- Fe(111)/CaMg2As2(0001) interface: ML-r2SCAN+rVV10 with HSE06 band edges (remark: this method failed a lab check) n-SBH 0.57 eV
- amorphous silicon zirconium aluminum oxide (Si0.53Zr0.37Al0.1O1.95): ML-r2SCAN meta-GGA (remark: a learned potential made the glass) ε_s 8.7
- amorphous SiO2–HfO2 dielectric stack incorporating a layer of Ge–Na–O with cation fractions of 75% Ge and 25% Na: ML-r2SCAN meta-GGA (remark: a learned potential made the glass; this method failed a lab check; the HfO2 is largely crystalline) gate threshold voltage shift -0.555 V
- film of Mo3Ge(100) on cubic C(100): ML-r2SCAN+rVV10 (remark: this method failed a lab check) work of separation W_sep 4.49 J m-2
- CsSmZnTe3 [Cmcm, No. 63]: ML-r2SCAN and r2SCAN+rVV10 low-frequency dielectric constant 11.7
- LiCl(110) with a Ni(111) overlayer: ML-r2SCAN+rVV10 with HSE06 band edges n-SBH 3.70 eV
- AgTaO3/PbZr0.25Ge0.75O3 on SrTi0.25Ge0.75O3(001): an ML model of a dielectric-dependent hybrid with spin–orbit coupling (remark: this method failed a lab check) ΔE_c (second layer relative to the first layer) 0.16 eV
- a-Ga-Ge-As-Se (30 at.% Ge, 17 at.% As and 12 at.% Se, balance Ga): ML-r2SCAN meta-GGA (remark: a learned potential made the glass) ε_s 19.2